Estimated by a model fitted to DFT

cubic Ta (100)/cubic VN (100) / surrogate r2SCAN+rVV10 / W_sep 3.57 J/m²
Pm-3m TbMg(110) on Cmcm YSi(010) / surrogate r2SCAN+rVV10 / W_sep 1.52 J/m²